Estimates from a network trained on simulations for known or invented materials.

formula, space group, system, method, ionization potential [eV]
orthorhombic KLiWO4(110) surface, Pna2_1, -, ML-r²SCAN, 6.6
Tl2(N3)Cl, P61, (10-10) surface, ML-r2SCAN+rVV10, 5.2
orthorhombic Cs2PdSb2(112) surface, Cmcm, -, ML-r2SCAN+rVV10, 2.6
trigonal MgNiO2(01-12) surface, P3_121, -, ML-r2SCAN+rVV10, 4.6
NaNb3O8, Pmmn, (100) surface, ML-r²SCAN, 6.8
rhombohedral Ca2SbAt(0001) surface, R-3m, -, ML-r2SCAN+rVV10, 4.4
tetragonal Mg4BeS5(310) surface, I4/m, -, ML-r2SCAN+rVV10, 5.7
Fr2TeS2, Cmc21, (100) surface, ML-r2SCAN+rVV10, 4.0